ML-HSE06 + SOC gives GaN/In₀.₀₆₂₅Al₀.₈₇₅Ga₀.₀₆₂₅N, (0001) orientation, at the in-plane lattice constant of GaN (remark: this method failed a lab check) a band offset CBM(second layer) − CBM(first layer) of 0.89 eV. ML-DFT-r2SCAN gives EuTiF₇ (space group P2₁) an E_form of -3.79 eV atom⁻¹. ML-r2SCAN+rVV10 with HSE06 band edges gives ZrO₂(101) [P4₂/nmc] on top of Lu₂O₃(100) [Ia3̄] a band offset VBM(film) − VBM(substrate) of -0.67 eV. ML-r2SCAN+rVV10 predicts that R-3m RbHoSe2(10-14) on Pnma CuSbS2(001) (remark: this method failed a lab check) has a work per unit area to separate the interface into two free surfaces of 0.51 J/m². ML-r2SCAN+rVV10 predicts that amorphous Sn-Si-Ga-Sb (16 at.% Si, 15 at.% Ga and 7 at.% Sb, balance Sn) (remark: a learned potential made the glass) has a ΔEf of 0.19 eV atom⁻¹. ML-r2SCAN with HSE06 band edges predicts that a magnesium atom occupying a tantalum lattice site in TaH₉C₇O₇ (space group Imma) (remark: further charges may be stable) has a charge-state transition level (0/-) referenced to the VBM of 1.78 eV. ML-r2SCAN+rVV10 predicts that amorphous Sc-Y-O (cation ratio Sc:Y = 63:37) (remark: a learned potential made the glass) has a density ρ of 4.40 g/cm3. ML-r2SCAN+rVV10 gives amorphous Ti58Nb23La19 oxide (remark: a learned potential made the glass) an elastic modulus of 102 GPa. ML-DFT-r2SCAN gives TaNiSi (space group F4̄3m) a modulus of rigidity of 75 GPa. ML-DFT-r2SCAN predicts that a single copper impurity atom in Sn (space group P6₃/mmc) has a dissolution energy from the elemental solute of 1.18 eV. ML-r2SCAN+U gives Ni₂V₂O₇ (space group C2/c) an E_form of -1.95 eV atom⁻¹. ML-DFT-r2SCAN predicts that BeSiSbP (space group Cc) has a static dielectric constant κ of 11.8.